Machine-learning estimates, not calculations

{"compound": "diamond cubic elemental silicon", "space_group": "Fd-3m, No. 227", "system": "interstitial H adjacent to interstitial Na", "method": "surrogate HSE06", "binding energy of the complex (> 0 is attractive) for Fermi energy at mid-gap [eV]": 0.55}
{"compound": "monoclinic ZrO2", "space_group": "P21/c", "system": "Be on Zr's site next to Mo on Zr's site", "method": "ML-estimated HSE06", "binding energy of the complex (> 0 is attractive) for (Be_Zr–Mo_Zr) (q = +2) formed from Be_Zr (q = 0) + Mo_Zr (q = +2) [eV]": 0.48}
{"compound": "wurtzite GaN", "space_group": "P63mc", "system": "vacancy of N next to interstitial Cl", "method": "estimated HSE06", "binding energy of the complex (> 0 is attractive) for (v_N–Cl_i) (q = +1) formed from v_N (q = +1) + Cl_i (q = 0) [eV]": 1.77}
{"compound": "HfO2", "space_group": "Pca21", "system": "Cu on Hf's site next to interstitial Cr", "method": "estimated HSE06", "binding energy of the complex (> 0 is attractive) for (Cu_Hf–Cr_i) (q = +3) formed from Cu_Hf (q = -1) + Cr_i (q = +4) [eV]": 2.36}
{"compound": "4H-SiC", "space_group": "P63mc", "system": "Cl on C's site next to Cl on C's site", "method": "surrogate HSE06", "binding energy of the complex (> 0 is attractive) for (Cl_C–Cl_C) (q = +1) formed from Cl_C (q = 0) + Cl_C (q = +1) [eV]": 1.04}
{"compound": "theta-aluminum(III) oxide", "system": "B-for-Al substitution adjacent to a Ca-for-Al substitution", "method": "ML-estimated HSE06", "binding energy of the complex (> 0 is attractive) for Fermi energy at the conduction band edge [eV]": 0.39}
{"compound": "alpha-quartz SiO2", "space_group": "P3221", "system": "Sr on Si's site next to interstitial Na", "method": "ML-estimated HSE06", "binding energy of the complex (> 0 is attractive) for (Sr_Si–Na_i) (q = +1) formed from Sr_Si (q = 0) + Na_i (q = +1) [eV]": 1.18}
{"compound": "rutile TiO2", "space_group": "P42/mnm", "system": "K on Ti's site next to interstitial Cl", "method": "ML-estimated HSE06", "binding energy of the complex (> 0 is attractive) for (K_Ti–Cl_i) (q = -2) formed from K_Ti (q = -3) + Cl_i (q = +1) [eV]": 0.59}